Machine-learning estimates, not calculations

m-HfO2, complex of W substituting for Hf and a single C atom replacing O at nearest-neighbour separation
functional: ML-estimated HSE06
binding energy when E_F lies at the conduction band's bottom: -0.35 eV

diamond-cubic Ge, nearest-neighbor pair of Te on the Ge site and Ga substituting for Ge
functional: surrogate HSE06
Fermi-level-dependent binding energy at the conduction band's bottom: 0.83 eV

α-quartz SiO2, Lu_Si substitutional defect adjacent to Mg at a site normally held by Si
functional: ML-predicted HSE06
binding energy associated with Lu_Si(-1) + Mg_Si(0) → Lu_Si–Mg_Si(-1): 2.32 eV

wurtzite AlN, Ge_Al-Sn_Al pair
functional: ML-predicted HSE06
binding energy associated with Ge_Al(-1) + Sn_Al(-1) → Ge_Al–Sn_Al(-2): 0.37 eV

cubic GaAs, Ca substituting for Ga as a nearest neighbour of the N-on-As substitution
functional: ML-predicted HSE06
binding energy of the pair in charge state -1: 0.89 eV

bixbyite Y2O3, Al on Y's site next to In on Y's site
functional: surrogate HSE06
binding energy (Fermi level at mid-gap): 0.22 eV

beta-Ga2O3, substitutional Ca on the Ga site and a single Sc atom replacing Ga on neighbouring sites
functional: ML-HSE06
Fermi-level-dependent binding energy at the host's own trapped hole's level: 0.15 eV

wurtzite GaN, Be interstitial beside K substituting for Ga
functional: estimated HSE06
complex binding energy with E_F at the valence band's top: 0.62 eV

HfZrO4 in Pc, substitutional Ga on the Zr site adjacent to one S atom in place of a host O atom, an ordered alloy
functional: ML-estimated HSE06
defect-pair binding energy for Ga_Zr(-3) + S_O(0) → Ga_Zr–S_O(-3): 0.96 eV

HfSiO4 in I41/amd, substitutional Mo on the Hf site adjacent to Lu occupying one Hf site
functional: estimated HSE06
binding energy of the -4 complex: -0.94 eV

wurtzite ZnO in P63mc, antimony at a zinc site beside a germanium atom occupying a zinc site
functional: estimated HSE06
binding energy (Fermi level at the valence band's top): -2.28 eV

monoclinic ZrO2, Sn_Zr substitutional defect directly beside P on the O sublattice
functional: ML-HSE06
neutral complex dissociation energy: 0.74 eV

zinc-blende InP in F-43m, one Lu atom in place of a host In atom directly beside Sc on the In sublattice
functional: estimated HSE06
binding energy when E_F lies at the valence band's top: -0.01 eV

rhombohedral LaAlO3, nearest-neighbour configuration of substitutional As on the La site and Cu substituting for La
functional: ML-predicted HSE06
binding energy (positive if they attract) (Fermi level at the conduction band's bottom): -0.53 eV

anatase TiO2, S on O's site next to Y on Ti's site
functional: estimated HSE06
binding energy associated with S_O(+4) + Y_Ti(-1) → S_O–Y_Ti(+3): 0.45 eV

diamond cubic Si, phosphorus in place of one silicon atom paired with a beryllium atom at an interstitial site
functional: ML-HSE06
association energy for P_Si(+1) + Be_i(0) → P_Si–Be_i(+1): 0.28 eV

InGaZnO4 in P2/m, Ag substituting for Zn in the first coordination shell of substitutional Ge on the Ga site, an ordered alloy
functional: estimated HSE06
binding energy (positive if they attract) (between neutral defects): 2.45 eV

α-Al2O3, Br in place of one O atom paired with a Mn interstitial
functional: surrogate HSE06
binding energy (positive if they attract) (Fermi level at the valence band's top): -1.51 eV

sinoite (Si2N2O), first-neighbour pair formed by a single Ga atom replacing N and a single P atom replacing Si
functional: ML-estimated HSE06
binding energy of the pair in charge state 0: 2.16 eV

4H-SiC, one As atom in place of a host Si atom paired with the Mg_Si substitutional defect at nearest-neighbour distance
functional: ML-estimated HSE06
binding energy (positive if they attract) (As_Si(+1) + Mg_Si(-2) → As_Si–Mg_Si(-1)): 0.9 eV

beta-Si3N4, nearest-neighbour pair of substitutional N on the Si site and Mg occupying one Si site
functional: ML-HSE06
binding energy in the neutral charge state: 2.86 eV

C in Fd-3m, nearest-neighbour configuration of the Cl_i defect and a single Li interstitial
functional: ML-predicted HSE06
binding energy of the pair in charge state +1: 1.56 eV

argutite (GeO2), nearest-neighbor pair of interstitial fluorine and indium replacing a germanium atom
functional: ML-predicted HSE06
binding energy, neutral complex from neutral partners: 0.85 eV

bulk hexagonal BN, complex of carbon in place of one nitrogen atom and a manganese atom at an interstitial site
functional: estimated HSE06
neutral binding energy: 3.87 eV

zircon, ZrSiO4, nearest-neighbor pair of a Cr interstitial and Li in place of one Zr atom
functional: estimated HSE06
binding energy in the neutral charge state: 9.64 eV

hexagonal La2O3, H at an interstitial site next to Li at a site normally held by La
functional: ML-HSE06
neutral binding energy: 4.38 eV

zinc-blende AlAs, nearest-neighbour configuration of the As interstitial and one Ni atom in an interstitial position
functional: surrogate HSE06
energy lowering upon pairing, As_i(-1) + Ni_i(0) → As_i–Ni_i(-1): 0.64 eV

cubic In2O3, Be on In's site next to Ni on In's site
functional: ML-estimated HSE06
complex binding energy with E_F at the conduction band's bottom: -0.26 eV